{"formula": "barium chromium tin sulfide BaCr2SnS5", "sg": "P21/c", "case": "Ba vacancy diffusion, ion charge: 2, path: the easiest", "xc": "ML-r2SCAN on a learned potential's paths", "migration energy ΔEm [eV]": 1.30}
{"formula": "Ta3Si", "sg": "P42/n", "case": "Si migration by the interstitial mechanism, path: the easiest", "xc": "ML-r2SCAN on a learned potential's paths", "migration energy ΔEm [eV]": 1.26}
{"formula": "Sr5Si2Bi", "sg": "I4/mcm", "case": "Bi interstitial migration, ion charge: 2, path: the easiest", "xc": "ML-HSE06 on a learned potential's paths", "migration energy ΔEm [eV]": 0.71}
{"formula": "MgSiO3 (magnesium metasilicate)", "sg": "R-3", "case": "Mg vacancy diffusion, ion charge: 2, path: the easiest", "xc": "ML-r2SCAN on a learned potential's paths", "migration energy ΔEm [eV]": 1.22}
{"formula": "actinium cobalt oxide Ac3CoO6", "sg": "Ia-3", "case": "O interstitial migration, ion charge: -2, path: the easiest", "xc": "ML-r2SCAN on a learned potential's paths", "migration energy ΔEm [eV]": 1.13}
{"formula": "intermetallic LiZr3Zn4", "sg": "Im-3m", "case": "Zr vacancy diffusion, path: the easiest", "xc": "ML-r2SCAN on a learned potential's paths", "migration energy ΔEm [eV]": 0.95}
{"formula": "manganese hafnium vanadium oxide MnHfV2O6", "sg": "P1", "case": "Hf vacancy diffusion, ion charge: 1, path: the easiest", "xc": "ML-HSE06 on a learned potential's paths", "migration energy ΔEm [eV]": 2.36}
{"formula": "lanthanum nickel tin oxide La2NiSnO6", "sg": "P21/c", "case": "La vacancy diffusion, ion charge: 3, path: the easiest", "xc": "ML-r2SCAN+U on a learned potential's paths", "migration energy ΔEm [eV]": 3.09}
{"formula": "protactinium uranium carbide PaUC2", "sg": "R-3m", "case": "C vacancy diffusion, path: the easiest", "xc": "ML-r2SCAN on a learned potential's paths", "migration energy ΔEm [eV]": 2.25}
{"formula": "intermetallic KNaCaSn", "sg": "F-43m", "case": "K vacancy diffusion, ion charge: 2, path: the easiest", "xc": "ML-r2SCAN on a learned potential's paths", "migration energy ΔEm [eV]": 0.26}
{"formula": "SrBiCuS3", "sg": "Pnma", "case": "Sr migration by the interstitial mechanism, charge: 2, path: the easiest", "xc": "ML-HSE06 on a learned potential's paths", "migration energy ΔEm [eV]": 0.83}
{"formula": "Ge3Si", "sg": "P-4m2", "case": "Ge migration by the vacancy mechanism, path: the easiest", "xc": "ML-r2SCAN on a learned potential's paths", "migration energy ΔEm [eV]": 0.39}
{"formula": "bismuth yttrium oxide Bi3YO6", "sg": "Ia-3", "case": "O vacancy diffusion, ion charge: -2, path: the easiest", "xc": "ML-HSE06 on a learned potential's paths", "migration energy ΔEm [eV]": 0.65}
{"formula": "RbNa2PO4", "sg": "I-42m", "case": "Rb vacancy diffusion, ion charge: 2, path: the easiest", "xc": "ML-r2SCAN on a learned potential's paths", "migration energy ΔEm [eV]": 0.81}
{"formula": "RaSiO3", "sg": "P212121", "case": "Ra vacancy diffusion, ion charge: 2, path: the easiest", "xc": "ML-HSE06 on a learned potential's paths", "migration energy ΔEm [eV]": 0.90}
{"formula": "RhP2 (rhodium diphosphide)", "sg": "C2/c", "case": "P vacancy diffusion, path: the easiest", "xc": "ML-HSE06 on a learned potential's paths", "migration energy ΔEm [eV]": 1.14}
{"formula": "Ra2Gd4C3N2", "sg": "Pm-3m", "case": "N migration by the interstitial mechanism, path: the easiest", "xc": "ML-r2SCAN on a learned potential's paths", "migration energy ΔEm [eV]": 0.97}
{"formula": "LiZnBeAlS4", "sg": "Pc", "case": "Zn migration by the vacancy mechanism, charge: 3, path: the easiest", "xc": "ML-HSE06 on a learned potential's paths", "migration energy ΔEm [eV]": 1.02}
{"formula": "BaSr14Ge7W21", "sg": "R-3m", "case": "Sr vacancy diffusion, path: the easiest", "xc": "ML-r2SCAN on a learned potential's paths", "migration energy ΔEm [eV]": 0.85}
{"formula": "kesterite Cu2BeSnS4", "case": "Sn vacancy diffusion, ion charge: 1, path: the easiest", "xc": "ML-r2SCAN on a learned potential's paths", "migration energy ΔEm [eV]": 1.27}
{"formula": "SrPd2H", "sg": "P6222", "case": "Pd migration by the vacancy mechanism, path: the easiest", "xc": "ML-r2SCAN on a learned potential's paths", "migration energy ΔEm [eV]": 0.91}
{"formula": "BaPt5", "sg": "P6/mmm", "case": "Pt migration by the vacancy mechanism, path: the easiest", "xc": "ML-r2SCAN on a learned potential's paths", "migration energy ΔEm [eV]": 1.85}
{"formula": "magnesium hafnium oxide Mg2HfO4", "sg": "P4122", "case": "O vacancy diffusion, ion charge: -2, path: the easiest", "xc": "ML-r2SCAN on a learned potential's paths", "migration energy ΔEm [eV]": 0.96}
{"formula": "Cu2MgSiTe4", "sg": "I-42m", "case": "Cu interstitial migration, ion charge: 1, path: the easiest", "xc": "ML-r2SCAN+rVV10 on a learned potential's paths", "migration energy ΔEm [eV]": 0.22}
{"formula": "copper palladium selenide CuPd4Se8", "sg": "F-43m", "case": "Pd interstitial migration, path: the easiest", "xc": "ML-r2SCAN+rVV10 on a learned potential's paths", "migration energy ΔEm [eV]": 0.50}
{"formula": "RbUO2(NO3)3 (rubidium uranyl nitrate)", "sg": "C2/c", "case": "Rb vacancy diffusion, ion charge: 1, path: the easiest", "xc": "ML-HSE06 on a learned potential's paths", "migration energy ΔEm [eV]": 1.18}
{"formula": "Sr5Sb3F", "sg": "I4/mcm", "case": "F migration by the interstitial mechanism, charge: -1, path: the easiest", "xc": "ML-r2SCAN+rVV10 on a learned potential's paths", "migration energy ΔEm [eV]": 0.65}
{"formula": "MgGeN2 (magnesium germanium nitride)", "sg": "Pna21", "case": "Mg interstitial migration, ion charge: 2, path: the easiest", "xc": "ML-r2SCAN on a learned potential's paths", "migration energy ΔEm [eV]": 0.58}
{"formula": "Ca2Ag2NiO2S2", "sg": "I4/mmm", "case": "Ag interstitial migration, ion charge: 1, path: the easiest", "xc": "ML-r2SCAN on a learned potential's paths", "migration energy ΔEm [eV]": 0.01}
{"formula": "YAlVPO8", "sg": "P-1", "case": "V migration by the vacancy mechanism, charge: 3, path: the easiest", "xc": "ML-r2SCAN on a learned potential's paths", "migration energy ΔEm [eV]": 2.55}
{"formula": "Ca2Sn3Si3O11", "sg": "P-6", "case": "O vacancy diffusion, ion charge: -2, path: the easiest", "xc": "ML-r2SCAN on a learned potential's paths", "migration energy ΔEm [eV]": 0.69}
{"formula": "Pd3SiO", "sg": "Imma", "case": "Pd interstitial migration, ion charge: 2, path: the easiest", "xc": "ML-HSE06 on a learned potential's paths", "migration energy ΔEm [eV]": 0.36}